the junction between GaSb and InGaSb (12.5% In), coherently strained to (110)-oriented InP was studied in ML-HSE06+SOC (remark: this method failed a lab check), where its band offset CBM(In₀.₁₂₅Ga₀.₈₇₅Sb) − CBM(GaSb) equals -0.11 eV.
Within ML-r2SCAN+rVV10, Pnma TiSi(001) on Fm-3m Au(111) (remark: this method failed a lab check) is found to have an interfacial work of separation of 2.60 J m⁻².
Ir₄La₂ScSi₃ in P4̄m2 was studied in ML-r2SCAN, where its Drude plasma energy ħΩ_p equals 3.14 eV.
BaF₄Pd in Pmna was studied in ML-r2SCAN, where its electron band mass equals 7.9 m0.